Neural-network predictions for possibly hypothetical materials.

Task: estimate the ML-r2SCAN+rVV10 result for C7H9ClN4O2 in P21/c.
Answer: hole mass 7.5 m_e

Task: estimate the ML-r2SCAN+rVV10 result for CuC<sub>3</sub>N<sub>7</sub>H<sub>2</sub> in P2<sub>1</sub>/c.
Answer: hole mass 6.6 m_e

Task: estimate the ML-r2SCAN+rVV10 result for Cs2CdI2Br2 in I4/mmm.
Answer: hole mass 1.86 m_e

Task: estimate the ML-DFT-r2SCAN result for LiThF<sub>5</sub> (lithium thorium fluoride) in I4<sub>1</sub>/a.
Answer: hole mass 7.1 m_e